Estimates, from a fitted model

Columns: ML-estimated volume per atom [Å³]; ML-estimated formation enthalpy [eV/atom]; ML-estimated elastic modulus [gigapascals]; ML-estimated Debye temperature [K]
Sr0.97Ca0.03Fe3P3O12 = 12.0, -2.41, 130, 519
KTlO2 = 15.7, -1.21, 90, 290
LuLaMn3As2O9 = 13.6, -2.43, 110, 370
TeCo3 = 14.2, -0.02, 100, 268
Ba2GdBiSe5 = 31, -1.71, 56, 192
H2NaO2P = 12.6, -1.45, 30, 343
H7P12NBr2 = 18.0, -0.11, 18, 227
Sm3VW2Se6S5 = 22, -1.30, 77, 242
Tl3Mn = 24, 0.07, 31, 112
K5GeAs3 = 32, -0.54, 24, 195
Sr2SeO3F2 = 15.5, -2.88, 73, 316
Nd9As0.05P4.95O5 = 21, -2.60, 120, 310
Sm0.2La0.3Sr0.5Zn0.9Mg0.1O3 = 12.8, -2.47, 140, 411
NbRh2Ge = 14.5, -0.59, 180, 273
TbC6N3H6Br4 = 16.2, -0.41, 17, 195
Ag2BaCuN6O12 = 13.7, -0.55, 29, 223
Lu4Si6Ru7 = 16.0, -0.84, 210, 332
Cu2Hg2H2S2O11 (Pbcm, orthorhombic) = 11.7, -1.15, 62, 290
Bi3Se4Cl5O10 (C2/m, monoclinic) = 18.8, -0.99, 39, 200
CdBiSe2Br0.02H0.98 = 24, -0.31, 32, 154
TbHf2CuB5O14 = 10.7, -2.98, 160, 502
Hf1.2Zr4.8Rh7Al16 (Fm-3m, cubic) = 15.9, -0.86, 210, 416
Cd8O8I3 = 18.6, -1.19, 53, 200
SmSClO3 = 17.3, -2.44, 54, 276